Estimated by a model fitted to DFT

Crystal  Case  Functional  Pair binding energy (v_Si(0) + K_i(+1) → v_Si–K_i(+1)) [eV]
β-Si3N4  K_i interstitial beside a Si vacancy  estimated HSE06  1.45